ML-r²SCAN+rVV10 with HSE06 band edges gives NiSi₂(110)/single-layer ZrNCl (remark: this method failed a lab check) an electron barrier of 0.3 eV.
ML-DFT (r2SCAN) predicts that Sr5Sb2S2 in Cc has an electronic permittivity by r2SCAN of 6.8.
ML-r²SCAN+rVV10 with HSE06 band edges gives an Ir(001)/rutile-structured MgF₂(110) stack an electron barrier of 3.6 eV.
ML-r²SCAN with HSE06 band edges gives a Ga interstitial in cubic AlGa₇As₈ in No. 216 (at the chemical potential limit most favorable to the defect) (remark: further charges may be stable) a formation energy with Fermi level in mid gap of 2.7 eV.
ML-DFT (r2SCAN) predicts that orthorhombic lutetium molybdate has a hole mass of 11 m_e.
ML-r²SCAN+rVV10 with HSE06 band edges gives Fm-3m Pt(111) on R-3m B6P(01-12) (remark: this method failed a lab check) an electron barrier of 1.7 eV.
ML-DFT (r2SCAN) gives NaLa2TeO6 in P-1 (remark: without LO-TO splitting) a highest zone-center phonon of 643 cm-1.
ML-DFT (r2SCAN) predicts that tetragonal Sn₅Li₂ in No. 127 has a bulk modulus of 44 GPa.
ML-hybrid DFT (HSE06) gives monoclinic ZrNi₂Te₃ in No. 11 a predicted band gap of 0.0 eV.
ML-DFT (r2SCAN) gives Al4GeSe3S in P1 (remark: without LO-TO splitting) a highest zone-center phonon of 442 cm-1.
ML-HSE06 + SOC gives the In₀.₅Ga₀.₅P₀.₇₅Sb₀.₂₅–InAs heterointerface grown on GaAs(001) (remark: this method failed a lab check) a hole barrier from the first layer into the second of -0.1 eV.
ML-DFT (r2SCAN) gives a (201) slab of cubic Al₄GeS₄ in No. 205 (from the bulk band edges) an ionization potential of 6.5 eV.
ML-hybrid DFT (HSE06) predicts that CaV4InFe5As6 in I-4 has a predicted band gap of 0.0 eV.
ML-r²SCAN with HSE06 band edges gives a Ti₂AlN contact to H-terminated diamond(100) (remark: this method failed a lab check) an electron barrier of 4.9 eV.
ML-r²SCAN+rVV10 predicts that rhombohedral LiNaSbAsO₆ in No. 146 has an electron effective mass of 0.5 m_e.
ML-RPBE predicts that a (0001) slab of hexagonal MnRe₇B₁₆ in No. 187 has an adsorption energy of H by RPBE of -0.5 eV.
ML-DFT (PBEsol) gives Th5Ca2Bi in I4/mcm a shear modulus of 24 GPa.
ML-DFT (r2SCAN) gives hexagonal Pb₃Ba₅ in No. 193 a plasma frequency of 1.2 eV.
ML-r²SCAN+rVV10 with HSE06 band edges gives Yb(110) deposited on LiB₃O₅(100) (remark: this method failed a lab check) an electron barrier of 2.4 eV.
ML-r²SCAN with hybrid band edges gives amorphous Si0.9Ge0.1O1.6 on Si (remark: a learned potential made the glass; this method failed a lab check) an electron barrier of 2.8 eV.
ML-DFT (r2SCAN) predicts that tetragonal Pd₆Mn₂B in No. 123 has a shear modulus of 56 GPa.
ML-DFT (r2SCAN) predicts that tetragonal Os₆Ti₂Nb₆SrRaSb₂ in No. 129 has a shear modulus of 51 GPa.
ML-DFT (r2SCAN) gives a (101) slab of tetragonal AgCu in No. 123 an adsorption energy of H by r2SCAN of -0.1 eV.
ML-HSE06 + SOC predicts that the In₀.₃₁₂₅Ga₀.₆₈₇₅As₀.₃₁₂₅Sb₀.₆₈₇₅–InSb heterointerface grown on InAs(001) (remark: this method failed a lab check) has an electron barrier from the first layer into the second of 0.2 eV.
ML-r²SCAN+rVV10 predicts that non-crystalline Ta₁₇.₉Zr₇Te₅.₅O₆₉.₇ (remark: a learned potential made the glass) has a density of 6.8 g/cm³.
ML-r²SCAN+rVV10 gives P63/mmc Ta4AlC3(0001) on P-6m2 WN(0001) (remark: this method failed a lab check) a work of separation of 6.6 J/m².
ML-r²SCAN+rVV10 with HSE06 band edges predicts that Sc₃InN(100) deposited on LiAlSi(110) (remark: this method failed a lab check) has an electron barrier of 0.2 eV.
an ML model of a dielectric-dependent hybrid + SOC predicts that the β-Ga₀.₅Al₁.₅O₃–β-In₀.₅Al₀.₅GaO₃ heterointerface grown on β-Ga₂O₃(2̄01) (remark: this method failed a lab check) has an electron barrier from the first layer into the second of -1.1 eV.
ML-r²SCAN+rVV10 predicts that CsScSrBr6 in Pc has a hole mass of 6 m_e.
an ML model of a dielectric-dependent hybrid + SOC predicts that the LaScO₃–PbTiO₃ heterointerface grown on KNbO₃(001) (remark: this method failed a lab check) has a hole barrier from the first layer into the second of -1.1 eV.
ML-r²SCAN+U predicts that triclinic V₃Mg₅O₁₃ in No. 2 has a formation energy of -2.6 eV/atom.
ML-r²SCAN with HSE06's shift gives amorphous Lu51Ti36Al13 oxynitride with 16% N (remark: a learned potential made the glass; this method failed a lab check) a predicted Tauc gap of 3.8 eV.